Surrogate-model predictions

tetragonal CuAlSe2(110) on a rhombohedral TiNb3O6(10-11) substrate / ML-predicted r²SCAN+rVV10 / work of separation W_sep 1.23 J/m2
Pnnm CuSe2(101) on F-43m NbRuSb(110) / ML-predicted r²SCAN+rVV10 (remark: this method failed a lab check: work of separation) / work of separation W_sep 2.09 J/m2
Fddd TiSi2(010) on Fd-3m LaPt2(111) / ML-predicted r²SCAN+rVV10 / work of separation W_sep 3.03 J/m2
tetragonal WSi2(110) on an antifluorite Na2Te(111) substrate / ML-predicted r²SCAN+rVV10 (remark: this method failed a lab check: work of separation) / work of separation W_sep 0.66 J/m2
Td-WTe2(001) on a rhombohedral RbHoO2(10-11) substrate / ML-predicted r²SCAN+rVV10 (remark: this method failed a lab check: work of separation) / work of separation W_sep 0.31 J/m2
orthorhombic Ni2Ge(001) on a cubic ScB12(110) substrate / ML-predicted r²SCAN+rVV10 / work of separation W_sep 4.42 J/m2
tetragonal CoPt(001) on a L21 Co2FeAl(100) substrate / ML-predicted r²SCAN+rVV10 / work of separation W_sep 4.3 J/m2
Sb(0001)/Ga-terminated Ti2GaC(0001) interface / ML-predicted r²SCAN+rVV10 (remark: this method has passed no lab check, and failed one on pairs that react) / work of separation W_sep 0.77 J/m2
orthorhombic CaTi2O4(001) on a monoclinic Pd5B2(201) substrate / ML-predicted r²SCAN+rVV10 / work of separation W_sep 2.26 J/m2
cubic TbHg(100) on a tetragonal CuGaS2(101) substrate / ML-predicted r²SCAN+rVV10 (remark: this method failed a lab check: work of separation) / work of separation W_sep 2.92 J/m2
hexagonal Ti(0001) on a cubic NdB6(111) substrate / ML-predicted r²SCAN+rVV10 / work of separation W_sep 3.94 J/m2
orthorhombic CuTe(001) on a bcc Nb(100) substrate / ML-predicted r²SCAN+rVV10 / work of separation W_sep 2.41 J/m2
monoclinic ZrTe3(001) on an orthorhombic ZrPtGe(100) substrate / ML-predicted r²SCAN+rVV10 / work of separation W_sep 2.19 J/m2
cubic AcH2(111) on a cubic PdCu3(110) substrate / ML-predicted r²SCAN+rVV10 / work of separation W_sep 2.58 J/m2
Cd(0001)/zinc blende-type BN(110) interface / ML-predicted r²SCAN+rVV10 (remark: this method failed its lab check) / work of separation W_sep 0.64 J/m2
orthorhombic Pd2B(010) on a rock-salt ThP(100) substrate / ML-predicted r²SCAN+rVV10 / work of separation W_sep 2.08 J/m2
P-31m Ta2N(10-10) on C2/c Ta2O5(100) / ML-predicted r²SCAN+rVV10 (remark: this method failed a lab check: work of separation) / work of separation W_sep 2.6 J/m2
cubic ScSb(100) on a cubic NiMnSb(111) substrate / ML-predicted r²SCAN+rVV10 / work of separation W_sep 1.83 J/m2
B27-TiB(101) on a trigonal CaMg2Sb2(0001) substrate / ML-predicted r²SCAN+rVV10 (remark: this method failed a lab check: work of separation) / work of separation W_sep 2 J/m2
cubic Ta3Al2C(100) on a hexagonal TiB2(10-12) substrate / ML-predicted r²SCAN+rVV10 / work of separation W_sep 4.34 J/m2
orthorhombic Pt2Ge3(100) on a rhombohedral CrI3(0001) substrate / ML-predicted r²SCAN+rVV10 (remark: this method failed a lab check: work of separation) / work of separation W_sep 0.73 J/m2
cubic RhSi(110) on a hexagonal InGaO3(10-12) substrate / ML-predicted r²SCAN+rVV10 (remark: this method failed a lab check: work of separation) / work of separation W_sep 2.04 J/m2
cubic ThN(100) on a hexagonal Ta3AlC2(0001) substrate / ML-predicted r²SCAN+rVV10 / work of separation W_sep 2.5 J/m2
γ′-Cu3Al(021) on a tetragonal SrHCl(001) substrate / ML-predicted r²SCAN+rVV10 (remark: this method failed a lab check: work of separation) / work of separation W_sep 0.43 J/m2